Neural-network predictions for real and hypothetical materials (not first-principles results).

## TiO2–HfO2–Nb2O5 glass (88.3 mol% TiO2, 10.2 mol% HfO2, 1.5 mol% Nb2O5)
ML-DFT-r2SCAN results
remark: a learned potential made the glass
static dielectric constant: 30.4

## CoSrSi2O6 (Aea2), at 300 K
ML-r²SCAN+U results
isotopically pure lattice thermal conductivity: 3.3 W/(m K)